# ML estimates for possibly hypothetical materials

ML-r2SCAN+rVV10 run on monoclinic Y3CaI3 [P21/m] finished: formation energy from the elements = -1.08 eV/atom
ML-r2SCAN+U run on orthorhombic Ce2Ge3O9 [Immm] finished: formation energy from the elements = -2.63 eV/atom
ML-r2SCAN run on monoclinic Ba2CaAl2Cu [C2/m] finished: formation energy from the elements = -0.15 eV/atom
ML-r2SCAN run on cubic Ti3GaIr5 [Fm-3m] finished: formation energy from the elements = -0.81 eV/atom
ML-r2SCAN run on hexagonal TaNb2B6 [P6/mmm] finished: formation energy from the elements = -0.74 eV/atom
ML-r2SCAN run on hexagonal Y3Mg3Zn2Al [P-62m] finished: formation energy from the elements = -0.32 eV/atom
ML-r2SCAN run on triclinic La17TmBi6O36 [P1] finished: formation energy from the elements = -3.07 eV/atom
ML-r2SCAN run on orthorhombic Mo3AlN [Imm2] finished: formation energy from the elements = -0.35 eV/atom
ML-HSE06 run on monoclinic NaZnGaO3 [P21] finished: formation energy from the elements = -1.80 eV/atom
ML-r2SCAN run on orthorhombic LuMgGaS4 [Pccn] finished: formation energy from the elements = -1.61 eV/atom
ML-r2SCAN+rVV10 run on pyrochlore Pb2Ir2O7 finished: formation energy from the elements = -1.09 eV/atom
ML-r2SCAN run on orthorhombic Cd4TeWO10 [Fddd] finished: formation energy from the elements = -1.50 eV/atom
ML-r2SCAN run on tetragonal Ta2AuZn [P4mm] finished: formation energy from the elements = -0.11 eV/atom
ML-r2SCAN run on hexagonal BaMg6Au4 [P-6m2] finished: formation energy from the elements = -0.57 eV/atom
ML-r2SCAN run on orthorhombic WNbNiPt [Pmmm] finished: formation energy from the elements = -0.27 eV/atom
ML-r2SCAN run on NiGe3 [Cmmm] finished: formation energy from the elements = 0.03 eV/atom
ML-r2SCAN run on trigonal ScMgNb [P31m] finished: formation energy from the elements = 0.04 eV/atom
ML-r2SCAN+rVV10 run on As32Se3S3 [P2/m] finished: formation energy from the elements = -0.03 eV/atom
ML-r2SCAN run on Mg2GaAl2 [Cmmm] finished: formation energy from the elements = -0.01 eV/atom
ML-r2SCAN+rVV10 run on monoclinic CdLuAgTeSe2 [P21/m] finished: formation energy from the elements = -1.01 eV/atom
ML-HSE06+D3 run on tetragonal MgZn3Cd16Te20 [I-4m2] finished: formation energy from the elements = -0.53 eV/atom
ML-r2SCAN run on orthorhombic BeGeO3 [Pmma] finished: formation energy from the elements = -2.16 eV/atom
ML-r2SCAN run on tetragonal Mg4Ag5Bi [P4/mmm] finished: formation energy from the elements = -0.13 eV/atom
ML-HSE06 run on P2ZnPt4Ge [P42/m] finished: formation energy from the elements = -0.46 eV/atom